Estimated by a model fitted to DFT

baddeleyite-type HfO$_2$, ($\mathrm{Co_{i}}$ + $\mathrm{Ta_{Hf}}$) complex by surrogate HSE06 (remark: shallow levels aren't counted) => transition level above valence band (+2/+1) 3.8 eV
theta-Al$_2$O$_3$, ($\mathrm{Al_{i}}$ + $\mathrm{Mn_{Al}}$) complex by estimated HSE06 => binding energy (positive if they attract) (Mn_Al(0) + Al_i(+3) → Mn_Al–Al_i(+3)) 0.78 eV
Si, ($\mathrm{Si_{i}}$ + $\mathrm{Pd_{Si}}$) complex by estimated HSE06 (remark: shallow levels aren't counted) => transition level above valence band (0/-1) 0.96 eV
4H-CSi, ($\mathrm{Cl_{i}}$ + $\mathrm{Cl_{C}}$) complex by surrogate HSE06 => binding energy (positive if they attract) (Fermi level at mid-gap) 0.76 eV
monoclinic O$_2$Zr (P2$_1$/c), ($\mathrm{Cu_{i}}$ + $\mathrm{C_{O}}$) complex by surrogate HSE06 => binding energy (positive if they attract) (C_O(-1) + Cu_i(+1) → C_O–Cu_i(0)) 1.6 eV
HfZrO4 (Pc), Ga on Hf's site next to Si on O's site, an ordered alloy by surrogate HSE06 => binding energy (positive if they attract) (Ga_Hf(-1) + Si_O(+6) → Ga_Hf–Si_O(+5)) 2.9 eV